Estimates, from a fitted model

# ML-estimated highest phonon frequency [wavenumbers]; ML-estimated mean atomic volume [Å³]; ML-estimated bulk modulus [GPa]
cubic Co2Re2O7 [Fd-3m]: 726, 10.62, 218
P3As2O8.9Se0.1: 1210, 14.01, 25.4
HoO3Zn: 646, 12.32, 161
CoInN2: 710, 12.45, 158
tetragonal Pd0.06Hg0.94F [I4/mmm]: 395, 18.38, 46.3
CrRu0.04AsFe0.96: 325, 13.10, 134
Li2OsF6: 650, 11.05, 48.2
TlCrTe2: 205, 27.6, 36.9
SnVS4: 400, 20.5, 39.5
Zr3HgF13: 654, 14.29, 48.6
KAgGe2N2 [R-3]: 773, 18.47, 59
Y2K2Ti3O10: 847, 12.63, 128
Fe2In2S5: 390, 20.4, 54
cubic Fe0.93O0.99S0.01 [Fm-3m]: 379, 10.11, 153
Cs0.92Co2.0079Ba0.0621S4: 446, 22.1, 35.7
Ba2NaClO6: 843, 14.08, 72
NiSc2S4: 383, 18.89, 77
TeAs2: 216, 25.0, 45.8
Cs2NaHoF6: 460, 18.54, 35.8
C6Cl4S2: 1485, 18.56, 10.2
Sr2HfTeO6: 795, 14.61, 117
KBaAl3N4: 818, 14.08, 111
Ni2As [Pa-3]: 279, 12.22, 167
MnPSe1.43S1.57: 571, 22.2, 33.1
Na3Nd3Te7O27: 809, 13.47, 97
Tl3AsSe4: 267, 29.2, 20.2
MnSnN1.8Ge0.2: 707, 14.03, 106
LiAg3O1.9I0.1 [Ibam]: 563, 14.55, 70
MnSbTe2.3Se0.7: 195, 28.0, 30.4
Na3PO4: 1090, 12.43, 55
Mn3As2H24N12O8: 2922, 9.24, 24.1
Ga5PC3: 760, 13.81, 123